At the ML-DFT (r2SCAN) level, Cd on top of GaN (10-10) shows an interfacial energy σ of 1.35 J/m².
According to ML-r2SCAN with HSE06's shift, amorphous Zr32Si32La29B7 oxide (remark: a learned potential made the glass; this method failed a lab check) has an estimated Tauc gap of 5.61 eV.
According to ML-r2SCAN+rVV10, the Pd (100)/1L-GaS junction has an unrelaxed work of adhesion of 1.33 J/m².
According to ML-DFT (r2SCAN), Ti3Rh5 on top of CdS (000-1) has an interfacial energy σ of 0.56 J/m².
According to ML-HSE06 on a learned potential's paths, migration of the Te interstitial in ordered Cd0.875Mg0.125Te in F-43m (path: the easiest) has an Em of 0.25 eV.
According to ML-r2SCAN+rVV10 with HSE06 band edges, a body-centered tetragonal In (110)/cubic CdTe (110) stack (remark: this method failed a lab check) has an n-type SBH of 0.42 eV.
At the ML-r2SCAN+D3 level, Se84Te9Ga7 glass (remark: a learned potential made the glass) shows an energy of formation per atom of -0.02 eV atom⁻¹.
At the ML-hybrid DFT (HSE06) level, a Mg dopant on an Al site in ordered Al2CSe0.5S0.5 in I-4 (remark: further charges may be stable) shows an ε(1−/0) − Ev of 0.91 eV.
At the ML-DFT (r2SCAN) level, an Y3Zr/ZrO2 gate stack (remark: a learned potential made the glass; this method failed a lab check) shows a Φm,eff of 3.59 eV.
At the ML-DFT (r2SCAN) level, RbPaAsP in P6_3/mmc shows an enthalpy of formation of -1.01 eV atom⁻¹.
According to an ML model of a learned potential, Se54As30Si8Ge8 glass has a mass density ρm of 3.94 g/cc.
According to ML-hybrid DFT (HSE06), ordered Ba2.25Ca0.75Ni4 in Fmmm has an estimated band gap Eg of 0.00 eV.
At the ML-r2SCAN+rVV10 level, Cr3TeSe2(10-10) surface in P6_3/mmc shows a vacuum work function of 4.59 eV.
According to ML-r2SCAN, from the Fermi surface, Mg3TaRh4 in Pmmm has a mean plasma frequency of 3.79 eV.
According to ML-r2SCAN with HSE06 band edges, a C dopant on a N site in Sr3WN4 in Pmn2_1 (remark: further charges may be stable) has an ε(1−/0) − Ev of 1.53 eV.
At the ML-r2SCAN+rVV10 with HSE06 band edges level, a monoclinic Ni3Sn4 (001)/layered LiNbO2 (0001) stack (remark: this method failed a lab check) shows an n-type SBH of 2.12 eV.